Values estimated by a neural network for known or invented materials:

According to ML-r2SCAN+rVV10, Y2CoC2 [Pnma] has a magnitude of the spin polarization at the Fermi level of 1.0 %.

According to ML-r2SCAN+rVV10, F-43m InP(110) on P-3m1 BaMg2As2(0001) has a shortest distance across the interface of 2.46 Å.

At the ML-r2SCAN+rVV10 level, Cs₂NpGa₂Br₂Cl₅F₂ [Cm] shows a gap to the next-higher conduction band in the same spin channel of 0.04 eV.

According to ML-r2SCAN+rVV10, calcium actinium nitride (CaAc₃N) [Pm3̄m] has an absorptive part of the interband relative permittivity at 0.75 eV of 30.5.

At the ML-r2SCAN+rVV10 level, La₄InTe₂P [P2/m] shows a visible transmittance T_vis at a film thickness of 10 nm of 54.7 %.

According to ML-r2SCAN, intermetallic VRhCo₄Ga₂ [R3m] has an energetic preference for ferromagnetism over the lowest-lying alternative ordering of 0 meV per magnetic atom.

According to ML-r2SCAN+rVV10, Y₆Sb₅Se [C2/m] has a single-crystal elastic constant C33 of 112 GPa.

According to ML-DD-r2SCANH with spin-orbit coupling, Ag₂GaBS₄ [I4̄] has a difference between the lowest direct and fundamental band gaps (E_dir − Eg) in DD-r2SCANH of 0.100 eV.